- orthorhombic Ga7SiMo16 (No. 46): ML-r2SCAN F_vib(600 K) -122 meV atom⁻¹
- trigonal BaPtRhO6 (No. 149): ML-r2SCAN F_vib(600 K) -62 meV atom⁻¹
- orthorhombic SeO (selenium monoxide) (No. 19): ML-r2SCAN+rVV10 F_vib(600 K) -109 meV atom⁻¹
- tetragonal YThN2 (No. 141): ML-r2SCAN F_vib(600 K) -95 meV atom⁻¹
- triclinic PbZr15O32 (No. 1): ML-r2SCAN F_vib(600 K) -37 meV atom⁻¹
- rhombohedral SrCu2Zn (No. 166): ML-r2SCAN F_vib(600 K) -197 meV atom⁻¹
- monoclinic Li3Mn2USe6 (No. 12): ML-r2SCAN F_vib(600 K) -180 meV atom⁻¹
- cubic MnRu3 (No. 221): ML-r2SCAN F_vib(600 K) -139 meV atom⁻¹
- cubic K2GaPuO6 (No. 225): ML-r2SCAN F_vib(600 K) -73 meV atom⁻¹
- triclinic C3H10CuO8 (No. 2): ML-r2SCAN F_vib(600 K) 123 meV atom⁻¹
- hexagonal Hf4C3S (No. 176): ML-r2SCAN F_vib(600 K) -67 meV atom⁻¹
- Zn2Ni3S8 (C2/m): ML-r2SCAN+U F_vib(600 K) -99 meV atom⁻¹
- monoclinic Li2AlN7 (No. 4): ML-r2SCAN+rVV10 F_vib(600 K) 3 meV atom⁻¹
- trigonal La3Cr3NiB4O16 (No. 162): ML-r2SCAN+U F_vib(600 K) -7 meV atom⁻¹
- Cs3Mn4In3Bi2Se13 (Cm): ML-r2SCAN+rVV10 F_vib(600 K) -224 meV atom⁻¹
- trigonal BiSnSbO6 (No. 163): ML-r2SCAN F_vib(600 K) -57 meV atom⁻¹
- ScCdAgTeAu2Cl12 (P-31c): ML-r2SCAN+rVV10 F_vib(600 K) -199 meV atom⁻¹
- orthorhombic CaScGa3O7 (No. 35): ML-r2SCAN F_vib(600 K) -46 meV atom⁻¹
- ThCr2Si2-type YIr2Si2: ML-r2SCAN F_vib(600 K) -115 meV atom⁻¹
- rhombohedral UOCl4 (No. 160): ML-r2SCAN F_vib(600 K) -171 meV atom⁻¹
- SrBiLuO4 (P21/m): ML-r2SCAN F_vib(600 K) -104 meV atom⁻¹
- Cd2SnGeP4 (I-4): ML-r2SCAN F_vib(600 K) -137 meV atom⁻¹
- orthorhombic Mg6Sn2Si (No. 71): ML-r2SCAN F_vib(600 K) -138 meV atom⁻¹
- BaMg2Zr2O7 (I4/mmm): ML-r2SCAN F_vib(600 K) -58 meV atom⁻¹